Formula	Symmetry	Case	Functional	Remark	Result
Au11 Ni1 Sr1	C2/m, No. 12	-	ML-r2SCAN	-	predicted band gap 0.00 eV
CsLi2AsBr6	R-3	-	ML-HSE06	-	predicted band gap 3.92 eV
Si13As18Te12Se57 glass	-	-	ML-r²SCAN+D3	a learned potential made the glass	formation energy -0.14 eV per atom
Si0.79Ta0.13Y0.08O1.034N0.661 glass	-	-	ML-HSE06	a learned potential made the glass	predicted band gap including tail states 3.54 eV
(011) Rb2Be(SeO4)2·2H2O surface	P21/c, No. 14	from the bulk band edges	ML-r2SCAN	-	IP 7.18 eV
amorphous Al80La20 oxynitride with 19% N	-	-	ML-r2SCAN	a learned potential made the glass	predicted band gap including tail states 3.16 eV
(100) Cu1 Se3 Sr1 V1 surface	P21/m, No. 11	-	ML-r²SCAN+D4	-	surface energy 0.62 J/m²
R-3m Th3N4(0001)/P63/mmc InGaO3(10-12) interface	-	-	ML-r²SCAN+rVV10 with HSE06 band edges	-	VBM of the film relative to the substrate 2.78 eV
amorphous Mo52Mg48 oxide	-	-	ML-r²SCAN+rVV10	a learned potential made the glass	Young's modulus 69 GPa
BaMnF4	Cmc21	-	ML-r²SCAN+U	-	predicted band gap 4.08 eV
Ru alloyed with Zn (T = 850 K)	-	-	ML-r2SCAN	-	GB segregation free energy -0.46 eV
Al2 Mg1 P4 Si1	I-4, No. 82	-	ML-r2SCAN	-	predicted band gap 1.75 eV
Al1 Rh2 Sc1	Fm-3m, No. 225	neutral Rh monovacancy, under rhodium-rich conditions	ML-r2SCAN	-	formation enthalpy 2.35 eV
amorphous Al41Ta30Zr21Nb8 oxide	-	-	ML-r2SCAN	a learned potential made the glass	static relative permittivity 15.4
largely disordered Ni3Zr gate on a-Al2O3	-	-	ML-r2SCAN	a learned potential made the glass; this method failed a lab check	eWF 3.89 eV
amorphous Al61Ge20Ta19 oxide	-	-	ML-r²SCAN+rVV10	a learned potential made the glass	formation energy -2.84 eV per atom
Ag1 La2 N1 Rh1	P4/mmm, No. 123	neutral Rh monovacancy, under rhodium-rich conditions	ML-r2SCAN	-	formation enthalpy 1.77 eV
Ga1 In7 Ra1 Se4 Te15	C2/c, No. 15	-	ML-r²SCAN+rVV10	without LO-TO splitting	top zone-centre optical mode 237 1/cm
Ba1 Li2 Sn2 Te4	R-3m, No. 166	-	ML-r2SCAN	-	ε_∞ (r2SCAN) 10.0
Zn2TeS	R3m	interstitial Te	ML-r²SCAN with HSE06 band edges	further charges may be stable	(+1/0) level relative to the valence band maximum 0.15 eV
Hf1 Pd2 Sn2 Zr1	Pm, No. 6	-	ML-r2SCAN	-	ε_∞ (r2SCAN) 18.6
(HfO2)0.739(Ta2O5)0.212(ZrO2)0.048 glass	-	-	ML-r²SCAN+rVV10	a learned potential made the glass	density 8.76 g cm⁻³
Nb1 Ni6 O22 W4	P-1, No. 2	-	ML-r²SCAN+U+rVV10	-	predicted band gap 0.28 eV
H6 Li1 N3 Na2	P42/m, No. 84	-	ML-r2SCAN	-	electronic part of the relative permittivity (ε_el) 2.56